Surrogate-model predictions

Cmcm TaB(111)/P42/mnm MgF2(110) by ML-predicted r²SCAN+rVV10 (remark: this method failed a lab check: work of separation) => ideal work of separation 0.86 J/m^2
P63/mmc Os(0001)/I4/mmm MoSi2(001) by ML-predicted r²SCAN+rVV10 => ideal work of separation 4.38 J/m^2